Surrogate-model predictions for possibly hypothetical materials (not first-principles results).

tetragonal In2FeCoIr2Al2 (P-4m2); ML-DFT-r2SCAN; K/G 2.4
rhombohedral VIr3Se6 (R-3); ML-DFT-r2SCAN; K/G 1.8